GaNi4GeO9 (R-3m, No. 166)
functional: ML-r2SCAN+U
Young's modulus (Y): 218 GPa

C10H8F3AgN4O (P-1, No. 2)
functional: ML-r2SCAN+rVV10
cohesive energy E_c: 4.88 eV per atom